Estimates, from a fitted model

For each compound: ML-estimated c lattice parameter [Å]; ML-estimated thermal conductivity κ [W/(m K)]
tetragonal TmMn0.5Fe1.5Si2 (thulium manganese iron silicide) (I4/mmm, no. 139) 10.61 8.4
SrAl2Ga2 (I4/mmm) 11.13 28.3
BaB2 (P6/mmm) 5.53 15.9
hexagonal Pr-Mg-Bi compound Pr3MgBi5 (P63/mcm, no. 193) 6.03 6.9
tetragonal CeAgSi0.12Ge0.88 (I41md, no. 109) 8.71 1.53
hexagonal Hf6Al2S (hafnium aluminum sulfide) (P-62m, no. 189) 4.590 10.6
hexagonal Ca-Cu-Bi-Pd compound CaCuBi0.94Pd0.06 (P63/mmc, no. 194) 10.09 2.19
tetragonal N4Sm (P4/mbm, no. 127) 5.16 4.99